| Compound | Functional | Remark | Result |
|---|---|---|---|
| PbHfO<sub>3</sub>–Ba<sub>0.5</sub>Sr<sub>0.5</sub>Hf<sub>0.75</sub>Ti<sub>0.25</sub>O<sub>3</sub> heterointerface, (001) orientation, at the in-plane lattice constant of La<sub>0.5</sub>Y<sub>0.5</sub>Ga<sub>0.25</sub>Sc<sub>0.75</sub>O<sub>3</sub> | an ML model of a dielectric-dependent hybrid+SOC | this method failed a lab check | barrier height for holes going from PbHfO<sub>3</sub> to Ba<sub>0.5</sub>Sr<sub>0.5</sub>Hf<sub>0.75</sub>Ti<sub>0.25</sub>O<sub>3</sub> 1.14 eV |
| β-BiGaO<sub>3</sub>–β-Ga<sub>2</sub>O<sub>3</sub> heterointerface, (001) orientation, at the in-plane lattice constant of β-Ga<sub>2</sub>O<sub>3</sub> | an ML model of a dielectric-dependent hybrid+SOC | this method failed a lab check | barrier height for holes going from β-BiGaO<sub>3</sub> to β-Ga<sub>2</sub>O<sub>3</sub> 1.03 eV |
| β-Ga<sub>1.75</sub>In<sub>0.25</sub>O<sub>3</sub>–β-Al<sub>1.25</sub>In<sub>0.25</sub>Ga<sub>0.5</sub>O<sub>3</sub> heterointerface, (010) orientation, at the in-plane lattice constant of β-Ga<sub>2</sub>O<sub>3</sub> | an ML model of a dielectric-dependent hybrid+SOC | this method failed a lab check | barrier height for holes going from β-In<sub>0.25</sub>Ga<sub>1.75</sub>O<sub>3</sub> to β-Al<sub>1.25</sub>In<sub>0.25</sub>Ga<sub>0.5</sub>O<sub>3</sub> 0.10 eV |
| PbHfO3/Ba0.5Sr0.5ZrO3 on SrSnO3(001) | an ML model of a dielectric-dependent hybrid+SOC | this method failed a lab check | barrier height for holes going from PbHfO<sub>3</sub> to Ba<sub>0.5</sub>Sr<sub>0.5</sub>ZrO<sub>3</sub> 1.27 eV |
| β-In<sub>0.5</sub>Al<sub>0.5</sub>GaO<sub>3</sub>–β-Ga<sub>2</sub>O<sub>3</sub> heterointerface, (010) orientation, at the in-plane lattice constant of β-AlIn<sub>0.5</sub>Ga<sub>0.5</sub>O<sub>3</sub> | an ML model of a dielectric-dependent hybrid+SOC | this method failed a lab check | barrier height for holes going from β-Al<sub>0.5</sub>In<sub>0.5</sub>GaO<sub>3</sub> to β-Ga<sub>2</sub>O<sub>3</sub> 0.17 eV |
| BaTiO<sub>3</sub>–Ca<sub>0.5</sub>Pb<sub>0.5</sub>Sn<sub>0.25</sub>Ti<sub>0.75</sub>O<sub>3</sub> heterointerface, (001) orientation, at the in-plane lattice constant of SrTiO<sub>3</sub> | an ML model of a dielectric-dependent hybrid+SOC | this method failed a lab check | barrier height for holes going from BaTiO<sub>3</sub> to Ca<sub>0.5</sub>Pb<sub>0.5</sub>Sn<sub>0.25</sub>Ti<sub>0.75</sub>O<sub>3</sub> -0.99 eV |
| NaTa0.25Sb0.75O3/Ca0.5Pb0.5SnO3 on NdGaO3(001) | an ML model of a dielectric-dependent hybrid+SOC | this method failed a lab check | barrier height for holes going from NaTa<sub>0.25</sub>Sb<sub>0.75</sub>O<sub>3</sub> to Ca<sub>0.5</sub>Pb<sub>0.5</sub>SnO<sub>3</sub> -1.70 eV |
| La<sub>0.5</sub>Bi<sub>0.5</sub>Ga<sub>0.5</sub>Sc<sub>0.5</sub>O<sub>3</sub>–KTaO<sub>3</sub> heterointerface, (001) orientation, at the in-plane lattice constant of K<sub>0.5</sub>Ag<sub>0.5</sub>SbO<sub>3</sub> | an ML model of a dielectric-dependent hybrid+SOC | this method failed a lab check | barrier height for holes going from La<sub>0.5</sub>Bi<sub>0.5</sub>Ga<sub>0.5</sub>Sc<sub>0.5</sub>O<sub>3</sub> to KTaO<sub>3</sub> 1.03 eV |
| LaScO<sub>3</sub>–Sr<sub>0.5</sub>Ca<sub>0.5</sub>Zr<sub>0.75</sub>Ti<sub>0.25</sub>O<sub>3</sub> heterointerface, (001) orientation, at the in-plane lattice constant of BiGa<sub>0.75</sub>In<sub>0.25</sub>O<sub>3</sub> | an ML model of a dielectric-dependent hybrid+SOC | this method failed a lab check | barrier height for holes going from LaScO<sub>3</sub> to Sr<sub>0.5</sub>Ca<sub>0.5</sub>Zr<sub>0.75</sub>Ti<sub>0.25</sub>O<sub>3</sub> 0.43 eV |
| KNb<sub>0.75</sub>Ta<sub>0.25</sub>O<sub>3</sub>–PbZrO<sub>3</sub> heterointerface, (001) orientation, at the in-plane lattice constant of PrScO<sub>3</sub> | an ML model of a dielectric-dependent hybrid+SOC | this method failed a lab check | barrier height for holes going from KTa<sub>0.25</sub>Nb<sub>0.75</sub>O<sub>3</sub> to PbZrO<sub>3</sub> -0.74 eV |
| CaTi<sub>0.75</sub>Sn<sub>0.25</sub>O<sub>3</sub>–CaSn<sub>0.5</sub>Hf<sub>0.5</sub>O<sub>3</sub> heterointerface, (001) orientation, at the in-plane lattice constant of Ba<sub>0.5</sub>Sr<sub>0.5</sub>TiO<sub>3</sub> | an ML model of a dielectric-dependent hybrid+SOC | this method failed a lab check | barrier height for holes going from CaSn<sub>0.25</sub>Ti<sub>0.75</sub>O<sub>3</sub> to CaHf<sub>0.5</sub>Sn<sub>0.5</sub>O<sub>3</sub> 0.54 eV |
| β-In<sub>0.5</sub>Al<sub>1.5</sub>O<sub>3</sub>–β-Al<sub>0.25</sub>In<sub>0.5</sub>Ga<sub>1.25</sub>O<sub>3</sub> heterointerface, (001) orientation, at the in-plane lattice constant of β-Ga<sub>2</sub>O<sub>3</sub> | an ML model of a dielectric-dependent hybrid+SOC | this method failed a lab check | barrier height for holes going from β-Al<sub>1.5</sub>In<sub>0.5</sub>O<sub>3</sub> to β-Al<sub>0.25</sub>In<sub>0.5</sub>Ga<sub>1.25</sub>O<sub>3</sub> -0.46 eV |
| CaSn<sub>0.25</sub>Zr<sub>0.75</sub>O<sub>3</sub>–NaSbO<sub>3</sub> heterointerface, (001) orientation, at the in-plane lattice constant of GdScO<sub>3</sub> | an ML model of a dielectric-dependent hybrid+SOC | this method failed a lab check | barrier height for holes going from CaZr<sub>0.75</sub>Sn<sub>0.25</sub>O<sub>3</sub> to NaSbO<sub>3</sub> 0.21 eV |
| β-Al<sub>1.25</sub>In<sub>0.5</sub>Ga<sub>0.25</sub>O<sub>3</sub>–β-Ga<sub>1.5</sub>Al<sub>0.5</sub>O<sub>3</sub> heterointerface, (010) orientation, at the in-plane lattice constant of β-Ga<sub>2</sub>O<sub>3</sub> | an ML model of a dielectric-dependent hybrid+SOC | this method failed a lab check | barrier height for holes going from β-Al<sub>1.25</sub>In<sub>0.5</sub>Ga<sub>0.25</sub>O<sub>3</sub> to β-Al<sub>0.5</sub>Ga<sub>1.5</sub>O<sub>3</sub> -0.22 eV |
| β-AlGa<sub>0.5</sub>In<sub>0.5</sub>O<sub>3</sub>–β-Al<sub>2</sub>Te<sub>3</sub> heterointerface, (001) orientation, at the in-plane lattice constant of β-Ga<sub>2</sub>O<sub>3</sub> | an ML model of a dielectric-dependent hybrid+SOC | this method failed a lab check | barrier height for holes going from β-AlIn<sub>0.5</sub>Ga<sub>0.5</sub>O<sub>3</sub> to β-Al<sub>2</sub>Te<sub>3</sub> -0.58 eV |
| LaLuO<sub>3</sub>–BaZrO<sub>3</sub> heterointerface, (001) orientation, at the in-plane lattice constant of PrScO<sub>3</sub> | an ML model of a dielectric-dependent hybrid+SOC | this method failed a lab check | barrier height for holes going from LaLuO<sub>3</sub> to BaZrO<sub>3</sub> 0.84 eV |
| Sr0.5Ca0.5Zr0.75Hf0.25O3/BiGaO3 heterojunction, coherently strained to (001)-oriented BiAl0.75Ga0.25O3 | an ML model of a dielectric-dependent hybrid+SOC | this method failed a lab check | barrier height for holes going from Sr<sub>0.5</sub>Ca<sub>0.5</sub>Zr<sub>0.75</sub>Hf<sub>0.25</sub>O<sub>3</sub> to BiGaO<sub>3</sub> -1.38 eV |
| SrZr0.25Sn0.75O3/NaSbO3 on BiAl0.25Sc0.75O3(001) | an ML model of a dielectric-dependent hybrid+SOC | this method failed a lab check | barrier height for holes going from SrZr<sub>0.25</sub>Sn<sub>0.75</sub>O<sub>3</sub> to NaSbO<sub>3</sub> 0.12 eV |
| β-Al<sub>0.25</sub>In<sub>0.25</sub>Ga<sub>1.5</sub>O<sub>3</sub>–β-In<sub>0.5</sub>Al<sub>0.5</sub>GaO<sub>3</sub> heterointerface, (001) orientation, at the in-plane lattice constant of β-Al<sub>0.5</sub>Ga<sub>1.5</sub>O<sub>3</sub> | an ML model of a dielectric-dependent hybrid+SOC | this method failed a lab check | barrier height for holes going from β-Al<sub>0.25</sub>In<sub>0.25</sub>Ga<sub>1.5</sub>O<sub>3</sub> to β-Al<sub>0.5</sub>In<sub>0.5</sub>GaO<sub>3</sub> -0.23 eV |
| PbSnO3/PbHf0.25Ti0.75O3 on PrScO3(001) | an ML model of a dielectric-dependent hybrid+SOC | this method failed a lab check | barrier height for holes going from PbSnO<sub>3</sub> to PbHf<sub>0.25</sub>Ti<sub>0.75</sub>O<sub>3</sub> -0.40 eV |
| β-AlGaO3/β-Ga2O3 on β-In2S3(−201) | an ML model of a dielectric-dependent hybrid+SOC | this method failed a lab check | barrier height for holes going from β-AlGaO<sub>3</sub> to β-Ga<sub>2</sub>O<sub>3</sub> -0.13 eV |
| NaNbO<sub>3</sub>–Y<sub>0.5</sub>La<sub>0.5</sub>ScO<sub>3</sub> heterointerface, (001) orientation, at the in-plane lattice constant of LaAl<sub>0.75</sub>Sc<sub>0.25</sub>O<sub>3</sub> | an ML model of a dielectric-dependent hybrid+SOC | this method failed a lab check | barrier height for holes going from NaNbO<sub>3</sub> to La<sub>0.5</sub>Y<sub>0.5</sub>ScO<sub>3</sub> -0.20 eV |
| β-Ga<sub>2</sub>O<sub>3</sub>–β-Ga<sub>1.5</sub>In<sub>0.5</sub>O<sub>3</sub> heterointerface, (010) orientation, at the in-plane lattice constant of β-Al<sub>0.25</sub>Ga<sub>1.75</sub>O<sub>3</sub> | an ML model of a dielectric-dependent hybrid+SOC | this method failed a lab check | barrier height for holes going from β-Ga<sub>2</sub>O<sub>3</sub> to β-In<sub>0.5</sub>Ga<sub>1.5</sub>O<sub>3</sub> -0.07 eV |
| PbSnO<sub>3</sub>–Pb<sub>0.5</sub>Ba<sub>0.5</sub>ZrO<sub>3</sub> heterointerface, (001) orientation, at the in-plane lattice constant of BiScO<sub>3</sub> | an ML model of a dielectric-dependent hybrid+SOC | this method failed a lab check | barrier height for holes going from PbSnO<sub>3</sub> to Ba<sub>0.5</sub>Pb<sub>0.5</sub>ZrO<sub>3</sub> -0.09 eV |